Calculated results with some random noise added

We ran approximate DFT-r2SCAN on diffusion of the Pt(Ti)-Va(Ti) complex in titanium(III) nitride and found that its 3D migration barrier is 3.62 eV. When diffusion of interstitial chlorine in monoclinic zirconium(IV) oxide (charge state +1) is calculated with approximate DFT-r2SCAN (remark: The r2SCAN search in 96 sites also met a path whose top is at only about 1.2 eV), the migration barrier in the (1 0 0) plane is 1.91 eV.